Machine-learning estimates for known or invented materials (not calculations)

When amorphous SiO2/HfO2 with an oxide layer of 75% Lu and 25% Mo is calculated with ML-r²SCAN (remark: a learned potential made the glass; this method failed a lab check; the HfO2 is largely crystalline), the ΔVt is -0.153 V.
When amorphous SiO2/HfO2 with an oxide layer of 50% B and 50% Ca is calculated with ML-r²SCAN (remark: a learned potential made the glass; this method failed a lab check; the HfO2 is largely crystalline), the ΔVt is -0.605 V.